# Learned estimates of DFT results for known or invented materials

Task: estimate the ML-r2SCAN+rVV10 with HSE06 band edges result for monolayer α-In2Se3 (tetrahedral In down) contacted by Pd(100) (remark: this method failed a lab check).
Answer: electron barrier 0.42 eV